{"compound": "RbTa(AsO4)2", "space_group": "C2/m", "method": "ML-r²SCAN+SOC", "k-linear spin-splitting coefficient of the valence band [eV Å]": 0.0000}
{"compound": "In7GaO12", "space_group": "Pnnm", "method": "ML-r²SCAN and HSE06", "clamped-ion polarisability [Å³ per formula unit]": 31.0}
{"compound": "VNi5Zn2", "space_group": "I4/mmm, No. 139", "method": "ML-r2SCAN meta-GGA", "intensity reflection coefficient at 633 nm [%]": 68.4}
{"compound": "Cs2ZnGeO4", "space_group": "Cmc21, No. 36", "method": "ML-r²SCAN shifted to the HSE06 gap", "long-wavelength limit of the optical refractive index n∞": 1.75}
{"compound": "AgZnInS3", "space_group": "P21/c", "method": "ML-r²SCAN+rVV10 and r²SCAN", "centre of the most intense infrared absorption band [cm^-1]": 271}
{"compound": "SrCu3Al5", "space_group": "Cmcm, No. 63", "method": "ML-r2SCAN meta-GGA", "absorptive part ε2 of the complex permittivity for 633 nm light": 25.7}
{"compound": "Ca4CdGeS7", "space_group": "R3, No. 146", "method": "ML-r2SCAN meta-GGA", "clamped-ion polarisability [Å³ per formula unit]": 41.2}
{"compound": "TiSeBr", "space_group": "P21/m, No. 11", "method": "ML-r²SCAN+rVV10", "cohesive energy [eV atom⁻¹]": 4.43}
{"compound": "LaAu4Al2", "space_group": "Immm, No. 71", "method": "ML-r2SCAN meta-GGA", "imaginary part of the interband dielectric function at 2 eV": 15.9}
{"compound": "CuGeAsS", "space_group": "R3m, No. 160", "system": "Cl at the S position, growth conditions giving the lowest defect formation energy", "method": "ML-r²SCAN with HSE06 band edges", "remark": "further charges may be stable", "formation energy at the VBM for charge state 0 [eV]": 1.00}
{"compound": "Ti3Cu4Sn4", "space_group": "I-42m, No. 121", "method": "ML-r2SCAN meta-GGA", "maximum k_t² [%]": 0.16}
{"compound": "Dion–Jacobson KCa2Nb3O10", "space_group": "P21/m, No. 11", "method": "ML-r²SCAN+SOC", "spin-splitting energy ΔE (CB) [meV]": 0.0}